Estimates, from a fitted model

For each compound: ML-estimated formation energy [eV/atom]; ML-estimated rigidity modulus [GPa]
Hf₂B₃ | -1.02 210
BiNi₂ | 0.04 36
Na4Zn2IrS6 | -1.02 19
Nb₂Cr₃O₁₄ | -2.04 23
Sb₃N | 0.16 30
Cs₂SnF₆ | -2.98 10
K₃Cr₅Cl₂O₈ | -2.26 40
Nb₃Tl₂F₁₇ | -2.99 9
HoFe₆Ge₆ | -0.28 80
CsB₀.₇Au₀.₃F₄ | -2.78 7.2
Na₂PtI₆ | -0.71 5.9
Lu₂SiN₂O₂ | -2.70 76
GaNi₂Mo | -0.22 54
VMnSn | -0.12 55
MnBiCl₅ | -1.21 10
MgSi₂O₅ | -3.14 90
K₈SiTe₆ (F-43m, no. 216) | -1.07 6.8
Al2Ag3Sb2I15 | -0.50 5.7
Pr₄Sm₆O₁₅ | -3.78 59
CsNi (Pm-3m, no. 221) | 0.16 5.2
ScSiClO3 | -3.22 54
Nb3Bi7O18 | -1.88 46
Mo₃.₄Pt₀.₆ | -0.06 110
Sr₂NiSO₆ | -2.40 44
Ca₂IrLa₆O₂₅Sn₆ | -2.78 71
NaClO₂F₂ (Cmcm, no. 63) | -1.02 9
MgH2Br4 | -1.09 9
LiTi₃ReO₁₀ | -2.72 69
Be₀.₅₄Mg₀.₄₆O (Fm-3m, no. 225) | -3.12 140
SiAg | 0.09 38
Sm₄YGaGe₄O₁₇ | -2.95 57
Cr₂Sn | 0.04 53